Output of a DFT surrogate for known or invented materials (not calculations).

When amorphous Ag50Ge20Te30 is calculated with ML-r²SCAN+rVV10 (remark: a learned potential made the glass), the modulus of elasticity is 39.6 GPa.

We ran ML-r²SCAN+rVV10 on amorphous As37Ge33Te30 (remark: a learned potential made the glass) and found that its modulus of elasticity is 31.1 GPa.

We ran ML-r²SCAN+rVV10 on amorphous Y-Nb-O-N (cation ratio Y:Nb = 60:40, N/(N+O) = 0.39) (remark: a learned potential made the glass) and found that its modulus of elasticity is 116 GPa.

We ran ML-r²SCAN+rVV10 on amorphous InAlSnOx (In:Al:Sn = 67:20:13) (remark: a learned potential made the glass) and found that its modulus of elasticity is 116 GPa.

When amorphous Sb14Hf9Se77 is calculated with ML-r²SCAN+rVV10 (remark: a learned potential made the glass), the modulus of elasticity is 19.3 GPa.

When amorphous Cu–Te–Se (27 at.% Cu, 68 at.% Te and 5 at.% Se) is calculated with ML-r²SCAN+rVV10 (remark: a learned potential made the glass), the modulus of elasticity is 25.6 GPa.

When amorphous Zr11Ta89 is calculated with ML-r²SCAN+rVV10 (remark: a learned potential made the glass), the modulus of elasticity is 122 GPa.

When amorphous YWOx (Y:W = 90:10) is calculated with ML-r²SCAN+rVV10 (remark: a learned potential made the glass), the modulus of elasticity is 107 GPa.